Rough figures, taken from calculations and perturbed at random.

The approximate HSE06 prediction for the energy relative to the main interface site (in place of In, in the second atomic layer of In0.5Ga0.5As) of tin substituted for gallium or indium at the interface between In0.5Ga0.5As and the InP(001) substrate (impurity sheet density 1.43×10¹⁴ cm⁻²) is -0.01 eV.
The energy relative to the main interface site (in place of Ga, in the interior of GaN) that approximate HSE06 assigns to Mg in place of Al or Ga at the interface of AlN on GaN(0001) (2.85×10¹⁴ per cm²) is 0.1 eV.
In approximate r²SCAN, the energy relative to the main interface site (in place of Ga, in the interior of GaAs) associated with aluminum substituted for gallium or indium at the interface between In0.5Ga0.5P and the GaAs(001) substrate (impurity sheet density 1.56×10¹⁴ cm⁻²) is 0.12 eV.
The approximate r²SCAN energy relative to the main interface site (in place of Ge, in the interior of Ge) for Si0.5Ge0.5 on Ge(001) with a substitutional S impurity (Ge or Si site) at the interface (impurity sheet density 1.55×10¹⁴ cm⁻²) (remark: the alloy is an ordered stand-in) is about 0.29 eV.
Entry for Zn in place of Ge or Si at the interface of Si0.5Ge0.5 on Si(110) (1.19×10¹⁴ per cm²) (remark: the alloy is an ordered stand-in): approximate HSE06 energy relative to the main interface site (in place of Si, in the interior of Si0.5Ge0.5) = 0.0 eV.
At the approximate r²SCAN level, the energy relative to the main interface site (in place of Si, in the second atomic layer of Si) for Pb in place of Ge or Si at the interface of Ge on Si(110) (1.59×10¹⁴ per cm²) is 0.02 eV.
The energy relative to the main interface site (as an interstitial, in the interface) for the O interstitial at the interface between GaP and the Si(001) substrate (impurity sheet density 1.69×10¹⁴ cm⁻²), according to approximate HSE06, is 0.03 eV.
We report the approximate HSE06 energy relative to the main interface site (in place of Ge, in the interior of Si0.5Ge0.5) for carbon occupying Ge or Si lattice sites at the interface of Si0.5Ge0.5 on (111)-oriented silicon (impurity sheet density 1.95×10¹⁴ cm⁻²) (remark: the alloy is an ordered stand-in) as about 0.1 eV.
Using approximate HSE06, we find that the energy relative to the main interface site (in place of In, in the interior of In0.5Al0.5P) for Si_Al, Si_Ga or Si_In at the In0.5Al0.5P/In0.5Ga0.5P(001) interface (impurity sheet density 1.55×10¹⁴ cm⁻²) is about 0.1 eV.
The table lists the approximate r²SCAN energy relative to the main interface site (in place of Si, in the second atomic layer of Si) for an interfacial Ga_Ge or Ga_Si defect in the Ge/Si(111) heterostructure (impurity sheet density 1.95×10¹⁴ cm⁻²) as 0.3 eV.
The energy relative to the main interface site (in place of Ga, in the second atomic layer of In0.25Ga0.75As) obtained with approximate r²SCAN for silicon substituted for gallium or indium at the interface between In0.25Ga0.75As and the GaAs(001) substrate (impurity sheet density 1.56×10¹⁴ cm⁻²) is 0.06 eV.
In this work, the energy relative to the main interface site (in place of Ge, in the fourth atomic layer of Ge) for the GaAs/Ge(110) heterojunction with B replacing an interfacial Ge atom (impurity sheet density 1.46×10¹⁴ cm⁻²) at the approximate r²SCAN level is 0.0 eV.
